Machine-learning estimates, not calculations

{"compound": "wurtzite AlN", "space_group": "P63mc", "system": "interstitial Li next to interstitial N", "method": "ML-estimated hybrid DFT (HSE06)", "remark": "shallow levels aren't counted", "(+2/+1) charge transition level above the VBM [eV]": 1.23}
{"compound": "wurtzite GaN", "space_group": "P63mc", "system": "Si on N's site next to a vacancy of Ga", "method": "estimated hybrid DFT (HSE06)", "remark": "shallow levels aren't counted", "(+4/+3) charge transition level above the VBM [eV]": 1.04}
{"compound": "CdTe", "system": "(Ag(Cd) + Li(Cd)) complex", "method": "ML-predicted hybrid DFT (HSE06)", "remark": "shallow levels aren't counted", "(0/-1) charge transition level above the VBM [eV]": 0.09}
{"compound": "monoclinic HfO2", "space_group": "P21/c", "system": "(As(Hf) + Te(O)) complex", "method": "estimated hybrid DFT (HSE06)", "remark": "shallow levels aren't counted", "(+7/+5) charge transition level above the VBM [eV]": 0.51}
{"compound": "HfSiO4", "space_group": "I41/amd", "system": "(Lu(Si) + N(O)) complex", "method": "ML-hybrid DFT (HSE06)", "remark": "shallow levels aren't counted", "(+2/0) charge transition level above the VBM [eV]": 1.7}
{"compound": "2H-MoS2", "system": "(Hf(Mo) + Lu(Mo)) complex", "method": "ML-predicted hybrid DFT (HSE06)", "remark": "shallow levels aren't counted", "(-2/-3) charge transition level above the VBM [eV]": 1.1}
{"compound": "4H-SiC", "space_group": "P63mc", "system": "Ag on Si's site next to interstitial vanadium (V, which isn't a vacancy)", "method": "ML-hybrid DFT (HSE06)", "remark": "shallow levels aren't counted", "(-1/-2) charge transition level above the VBM [eV]": 2.68}
{"compound": "zinc-blende SiGe", "system": "(Be(Si) + v(Si)) complex, alloy with ordered site occupancy", "method": "ML-estimated hybrid DFT (HSE06)", "remark": "shallow levels aren't counted", "(-2/-3) charge transition level above the VBM [eV]": 0.88}